{"compound": "Ca5BiSb2", "space_group": "Immm", "method": "ML-r²SCAN+rVV10", "ρ0λ product [×10⁻¹⁶ Ω m²]": 271}
{"compound": "Zr5Ge4", "space_group": "Pnma", "method": "ML-r²SCAN", "ρ0λ product [×10⁻¹⁶ Ω m²]": 32.2}
{"compound": "Al3Cu5Au3", "space_group": "Cm", "method": "ML-r²SCAN", "ρ0λ product [×10⁻¹⁶ Ω m²]": 12.1}
{"compound": "Hf7Al9CoPd18", "space_group": "P-6m2", "method": "ML-r²SCAN", "ρ0λ product [×10⁻¹⁶ Ω m²]": 24.5}
{"compound": "ZnRh6Ge3Sb", "space_group": "P-6m2", "method": "ML-r²SCAN", "ρ0λ product [×10⁻¹⁶ Ω m²]": 19.8}
{"compound": "In2Sn7AuNF4", "space_group": "P3m1", "method": "ML-r²SCAN+rVV10", "ρ0λ product [×10⁻¹⁶ Ω m²]": 40.3}
{"compound": "La2InSn", "space_group": "Fm-3m", "method": "ML-r²SCAN", "ρ0λ product [×10⁻¹⁶ Ω m²]": 19.7}
{"compound": "Au6Zn2Ga", "space_group": "C2/m", "method": "ML-r²SCAN", "ρ0λ product [×10⁻¹⁶ Ω m²]": 11.5}
{"compound": "BaZnGe", "space_group": "R32", "method": "ML-r²SCAN", "ρ0λ product [×10⁻¹⁶ Ω m²]": 115}
{"compound": "Ca2Ni4IrSi3", "space_group": "P-4m2", "method": "ML-r²SCAN", "ρ0λ product [×10⁻¹⁶ Ω m²]": 11.8}
{"compound": "Ru2Cr4Ga3C3", "space_group": "C2/c", "method": "ML-r²SCAN", "ρ0λ product [×10⁻¹⁶ Ω m²]": 34.1}
{"compound": "LaAuGa5", "space_group": "P4/mmm", "method": "ML-r²SCAN", "ρ0λ product [×10⁻¹⁶ Ω m²]": 13.6}